# Properties predicted by machine learning for known or invented materials (not first-principles results)

Zr3Pt2Al [P4/mmm] by ML-r2SCAN → root-mean-square Fermi velocity 4.52 ×10⁵ m/s
In5Ir3Os8 [C2/c] by ML-r2SCAN → root-mean-square Fermi velocity 2.85 ×10⁵ m/s
Sr-Ni-Ru compound Sr6Ni2Ru [P2_1/c, #14] by ML-r2SCAN → root-mean-square Fermi velocity 2.47 ×10⁵ m/s
Ni2Sc3B2N3 [I4/mmm] by ML-r2SCAN → root-mean-square Fermi velocity 4.53 ×10⁵ m/s
LaTi2N3 [P-3m1] by ML-r2SCAN → root-mean-square Fermi velocity 4.81 ×10⁵ m/s
iron cobalt copper phosphide (Fe2CoCuP2) [I4, #79] by ML-r2SCAN → root-mean-square Fermi velocity 1.92 ×10⁵ m/s
Sc-Tl compound Sc5Tl6 [I4/mmm, #139] by ML-r2SCAN → root-mean-square Fermi velocity 3.69 ×10⁵ m/s
yttrium zirconium germanide (YZrGe) [P-6m2, #187] by ML-r2SCAN → root-mean-square Fermi velocity 3.37 ×10⁵ m/s